## Ba2CdO7Si2 in C2/c, Al_Si center, in the growth that favours it most
ML-r²SCAN with HSE06 band edges results
remark: further charges may be stable
formation energy ΔE_f with the Fermi level at the center of the bandgap: 0.49 eV

## Ba2Ca5Nb2O12 in Pnma, Ag_Ca center, in the growth that favours it most
ML-r²SCAN with HSE06 band edges results
remark: further charges may be stable
formation energy ΔE_f with the Fermi level at the center of the bandgap: 0.58 eV

## BaCaO4Ti in P21/m, V_O center, in the growth that favours it most
ML-r²SCAN with HSE06 band edges results
remark: further charges may be stable
formation energy ΔE_f with the Fermi level at the center of the bandgap: -0.33 eV

## Cu6S8Se4Sn3Zn3 in Cm, H_i center
an ML model of the study of a defect (r²SCAN, against HSE06's band edges) results
remark: further charges may be stable
ΔH_f of the defect at E_F = E_VBM + E_g/2 in its most favorable growth limit: 1.42 eV

## FrNpTe2 in P63/mmc, V_Fr center, in the growth that favours it most
ML-r²SCAN+rVV10 with HSE06 band edges results
remark: further charges may be stable
formation energy ΔE_f with the Fermi level at the center of the bandgap: 0.22 eV

## CaGeO3 in Pnma, H_i center
an ML model of the study of a defect (r²SCAN, against HSE06's band edges) results
remark: further charges may be stable
ΔH_f of the defect at E_F = E_VBM + E_g/2 in its most favorable growth limit: 0.50 eV

## As2MgSi in C222, C_As center, in the growth that favours it most
ML-r²SCAN with HSE06 band edges results
remark: further charges may be stable
formation energy ΔE_f with the Fermi level at the center of the bandgap: 2.14 eV

## O2Sn in I-42d, Ni_i center
an ML model of the study of a defect (r²SCAN+rVV10, against HSE06's band edges) results
remark: further charges may be stable
ΔH_f of the defect at E_F = E_VBM + E_g/2 in its most favorable growth limit: 0.08 eV

## OPb in Fm-3m, O_Pb center, in the growth that favours it most
ML-r²SCAN+rVV10 with HSE06 band edges results
remark: further charges may be stable
formation energy ΔE_f with the Fermi level at the center of the bandgap: 2.06 eV

## Cu2La6O5S5 in P-1, Cu_S center, in the growth that favours it most
ML-r²SCAN+rVV10 with HSE06 band edges results
remark: further charges may be stable
formation energy ΔE_f with the Fermi level at the center of the bandgap: 2.04 eV

## Hf3N4 in Fd-3m, Cr_Hf center, in the growth that favours it most
ML-r²SCAN with HSE06 band edges results
remark: further charges may be stable
formation energy ΔE_f with the Fermi level at the center of the bandgap: 1.83 eV

## BaTiO3 in R3m, interstitial Co
an ML model of the study of a defect (r²SCAN, against HSE06's band edges, with one trapped carrier's self-interaction removed) results
remark: further charges may be stable
ΔH_f of the defect at E_F = E_VBM + E_g/2 in its most favorable growth limit: 2.56 eV

## B3Si in Imma, H_i center
an ML model of the study of a defect (r²SCAN, against HSE06's band edges) results
remark: further charges may be stable
ΔH_f of the defect at E_F = E_VBM + E_g/2 in its most favorable growth limit: 1.29 eV

## CaTe3O8 in C2/c, interstitial F, in the growth that favours it most
ML-r²SCAN with HSE06 band edges results
remark: further charges may be stable
formation energy ΔE_f with the Fermi level at the center of the bandgap: 1.42 eV

## CaIn2O4 in P21, interstitial Ca, in the growth that favours it most
ML-r²SCAN with HSE06 band edges results
remark: further charges may be stable
formation energy ΔE_f with the Fermi level at the center of the bandgap: 0.60 eV

## BaCaCoP2 in Cmc21, V_Co center, in the growth that favours it most
ML-r²SCAN with HSE06 band edges results
remark: further charges may be stable
formation energy ΔE_f with the Fermi level at the center of the bandgap: 1.06 eV

## CuGe12P3Si16 in P1, S_i center
an ML model of the study of a defect (r²SCAN, against HSE06's band edges) results
remark: further charges may be stable
ΔH_f of the defect at E_F = E_VBM + E_g/2 in its most favorable growth limit: 2.27 eV

## AlO4Ta in I41md, Br_O center, in the growth that favours it most
ML-r²SCAN with HSE06 band edges results
remark: further charges may be stable
formation energy ΔE_f with the Fermi level at the center of the bandgap: 1.83 eV

## P2Zn3 in Ia-3, Cu_Zn center, in the growth that favours it most
ML-r²SCAN with HSE06 band edges results
remark: further charges may be stable
formation energy ΔE_f with the Fermi level at the center of the bandgap: 0.11 eV

## Be3Se4Zn in P-43m, N_Se center, in the growth that favours it most
ML-r²SCAN with HSE06 band edges results
remark: further charges may be stable
formation energy ΔE_f with the Fermi level at the center of the bandgap: 1.31 eV

## AgBHg2S4 in Pmn21, Ga_i center, in the growth that favours it most
ML-r²SCAN with HSE06 band edges results
remark: further charges may be stable
formation energy ΔE_f with the Fermi level at the center of the bandgap: 1.36 eV

## H19C18N7O12 in P-1, In on C's site, in the growth that favours it most
ML-r²SCAN with HSE06 band edges results
remark: further charges may be stable
formation energy ΔE_f with the Fermi level at the center of the bandgap: 3.16 eV

## ordered MgSiAs0.5P1.5 in C2, As_P center, in the growth that favours it most
ML-r²SCAN with HSE06 band edges results
remark: further charges may be stable
formation energy ΔE_f with the Fermi level at the center of the bandgap: 0.06 eV

## CaO in Fm-3m, Sc on Ca's site, in the growth that favours it most
ML-r²SCAN with HSE06 band edges results
remark: further charges may be stable
formation energy ΔE_f with the Fermi level at the center of the bandgap: -1.52 eV